formula & symmetry & system & method & remark & transition level above valence band (+1/0) [eV] \\
\hline
Ti2Ir2BiAs & Pm, No. 6 & Se replacing As (Se_As) & ML-r2SCAN with HSE06 band edges & further charges may be stable & 1.21 \\
Ba2TiS4 & Pnma & Nb on Ti's site & ML-r2SCAN+rVV10 with HSE06 band edges & further charges may be stable & 2.36 \\
LaInO3 & Pnma, No. 62 & I replacing O (I_O) & ML-r2SCAN with HSE06 band edges & further charges may be stable & 4.22 \\
Al2MoO6 & P21/c & Mo on Al's site & ML-r2SCAN with HSE06 band edges & further charges may be stable & 2.55 \\